Calculated results with some random noise added

HfO2 (Pca21, orthorhombic), defect pair of carbon incorporated on the oxygen sublattice and an oxygen vacancy defect by approximate HSE06 hybrid DFT → Ec − ε(3+/2+) 3.7 eV